ML-HSE06 gives the point defect V_O[0] in W2Pr2O9 in P21/c, No. 14 (O-rich conditions) a formation energy E_f of 5.00 eV.